Estimates, from a fitted model

Columns: ML-estimated formation enthalpy [eV/atom]; ML-estimated Debye characteristic temperature [K]; ML-estimated melting point [K]; ML-estimated average atomic volume [Å³ per atom]; ML-estimated bulk modulus [gigapascals]
AlGe = -0.05, 349, 830, 20.3, 69
Cr<sub>2</sub>FeLiO<sub>8</sub> = -1.8, 413, 1000, 12.54, 50.1
Nd3Tl2Sb5 = -0.8, 195, 1400, 29.3, 57
C2/m Sr3P2 = -1.2, 256, 1700, 30.6, 41.5
As<sub>2</sub>Mg<sub>10</sub>N<sub>12</sub>Zn<sub>3</sub> = -0.71, 581, 1600, 12.05, 118
Co<sub>2</sub>HO<sub>5</sub>P = -1.8, 429, 1200, 10.99, 83
H<sub>8</sub>O<sub>8</sub>Te = -1.0, 349, 430, 8.94, 23.8
V2Sn2Pt = -0.32, 294, 1400, 17.94, 126
MgTl2O2 = -1.5, 184, 1100, 18.01, 38.4
Al<sub>6</sub>Rh = -0.41, 473, 1200, 16.15, 109
TaAu = -0.13, 259, 2100, 17.28, 208
I4/mmm AsCe<sub>2</sub> = -1.1, 228, 2000, 27.7, 57
EuBr0.2Cl1.8 = -2.7, 211, 1100, 25.9, 40.3
H<sub>2</sub>O<sub>10</sub>Rb<sub>2</sub>Si<sub>3</sub>Ti = -2.7, 444, 1100, 13.44, 54
Cs<sub>2</sub>I<sub>6</sub>NaNd = -1.7, 112, 930, 46.1, 12.5
I<sub>6</sub>K<sub>2</sub>Sn = -1.0, 106, 670, 41.7, 11.4
RbNi2Sb = -0.23, 178, 1100, 23.9, 41.3
Au<sub>2</sub>Co<sub>7</sub>Ni<sub>7</sub> = 0.00, 364, 1500, 11.75, 183
Ir4Bi2O11 = -0.9, 330, 1600, 12.37, 192
Pd<sub>3</sub>SiTi<sub>2</sub> = -0.72, 298, 1700, 14.90, 173
AgCVO = -0.8, 351, 1500, 11.52, 136
MgNb<sub>2</sub> = 0.05, 315, 1600, 18.88, 117
Li<sub>0.92</sub>Co<sub>1.9044</sub>Mn<sub>0.1656</sub>S<sub>4</sub> = -0.69, 367, 1200, 16.13, 85
KB<sub>5.2164</sub>P<sub>0.4536</sub> = -0.29, 850, 2100, 11.03, 116